# Estimates from a network trained on simulations for materials that may not exist (not first-principles results)

Within ML-r²SCAN+rVV10, Pt(111) on TaN-ended TaN(11−21) (ε-TaN structure) (remark: this method failed a lab check) is found to have a reversible work per unit area to separate the interface into two free surfaces of 3.9 J m⁻².
Al0.5Ga0.5P/Al0.8125Ga0.1875As0.3125P0.6875 on AlP(001) was studied in ML-HSE06 + SOC (remark: this method failed a lab check), where its conduction band offset Ec(second layer) − Ec(first layer) equals -0.2 eV.